These calculated values have been blurred a little, so none is exact.

Q: What is the approximate DFT-HSE06 metastable (−2/−3) CTL below the CBM for the B–Ge complex (B_Si–Ge_Si) in β-silicon nitride (remark: some electrons of B_Si–Ge_Si(-3) may be the host's own)? A: about 1.56 eV.
At the approximate DFT-HSE06 level, the metastable (+1/0) CTL below the CBM for P on Si's site next to interstitial H in 3C-SiC (F-43m) is 1.26 eV.
This section concerns the H–H complex (H_i–H_i) in HZO (HfZrO4) (#7, chemically ordered alloy), whose metastable (0/−1) CTL below the CBM in approximate DFT-HSE06 is 0.00 eV.
Within the approximate DFT-HSE06 approximation, the metastable (−1/−2) CTL below the CBM for the Al–F complex (Al_Si–F_O) in alpha-quartz silica takes the value 1.57 eV.
Using approximate DFT-HSE06, we find that the metastable (0/−1) CTL below the CBM for C on Al's site next to Cl on O's site in α-Al2O3 (R-3c) (remark: C_Al–Cl_O can rearrange into a lower defect) is about 3.03 eV.
With exchange and correlation described by approximate DFT-HSE06, the metastable (+1/0) CTL below the CBM for the In–F complex (In_Ga–F_i) in gallium nitride (GaN) (remark: In_Ga–F_i(+1) is lower with its parts further apart; In_Ga–F_i can rearrange into a lower defect; the host may rearrange around In_Ga–F_i(+1)) is 2.54 eV.
Checked the approximate DFT-HSE06 metastable (+2/+1) CTL below the CBM for the Se–vacancy complex (Se_As–V_As) in gallium arsenide (GaAs) (remark: Se_As–v_As can rearrange into a lower defect) and got about 0.9 eV.
Turning to the Sr–Y complex (Sr_Zr–Y_Zr) in monoclinic zirconia (remark: the host may rearrange around Sr_Zr–Y_Zr(-1)), the approximate DFT-HSE06 metastable (−1/−2) CTL below the CBM amounts to 3.30 eV.
Result for the F–O complex (F_O–O_N) in sinoite (disilicon dinitride oxide), approximate DFT-HSE06 level, metastable (+2/+1) CTL below the CBM: about 2.44 eV.
